Estimated by a model fitted to DFT

* PdTe(0001) [P6₃/mmc] on a HoHg(100) [Pm3̄m] substrate: ML-estimated r2SCAN+rVV10 interface separation energy 3.1 J/m2
* Sc(0001) deposited on B-ended CuAl2-structured W₂B(001): ML-estimated r2SCAN+rVV10 (remark: this method has passed no lab check, and failed one on pairs that react) work of interfacial separation per unit area 4.2 J/m2
* CdZnTe₂(112) [P4̄m2] [zincblende (110)] on a Zn₂SnO₄(001) [Imma] [spinel (100)] substrate: ML-estimated r2SCAN+rVV10 interface separation energy 0.8 J/m2
* C2/m CoGe(001) on P4/nmm SnO(001): ML-estimated r2SCAN+rVV10 (remark: this method failed a lab check: work of separation) interface separation energy 1.5 J/m2
* TiAl(101) [P4/mmm] on a Sn(100) [I4₁/amd] substrate: ML-estimated r2SCAN+rVV10 interface separation energy 2.2 J/m2
* I4/mmm Pa(101) on P63/mmc La(0001): ML-estimated r2SCAN+rVV10 interface separation energy 2.4 J/m2
* Pt(111) [Fm3̄m] on a GaAs(111)B [F4̄3m] substrate: ML-estimated r2SCAN+rVV10 (remark: this method failed a lab check: work of separation) interface separation energy 2.5 J/m2
* NbRh₃(100) [Pm3̄m] on an Ag₃Sn(001) [Pmmn] substrate: ML-estimated r2SCAN+rVV10 interface separation energy 3.1 J/m2
* Fm-3m MgO(100) on Fm-3m AgCl(100): ML-estimated r2SCAN+rVV10 interface separation energy 0.5 J/m2
* CoSn(101̄0) [P6/mmm] on a 4H SiC(112̄0) substrate: ML-estimated r2SCAN+rVV10 (remark: this method failed a lab check: work of separation) interface separation energy 2.7 J/m2
* KAlF₄(001) [P4/mbm] on a LiNbO₂(0001) [P6₃/mmc] substrate: ML-estimated r2SCAN+rVV10 interface separation energy 1.1 J/m2
* Sr₂SnS₄(100) [Ama2] on a SrF₂(110) [Fm3̄m] substrate: ML-estimated r2SCAN+rVV10 interface separation energy 0.6 J/m2